Estimates from a network trained on simulations for known or invented materials (not first-principles results).

crystal	symmetry	functional	effective hole mass for density of states calculations [m_e]
C$_{6}$H$_{18}$MgN$_{4}$O$_{12}$F$_{2}$	P$\bar{1}$	ML-r2SCAN+rVV10	15.7
BiLi$_{4}$Se$_{8}$Y$_{3}$	R$\bar{3}$m	ML-r²SCAN	1.76
F$_{5}$GeK	Imma	ML-r²SCAN	12.0
C10H9Cl2Se3Hg	P-1	ML-r2SCAN+rVV10	5.7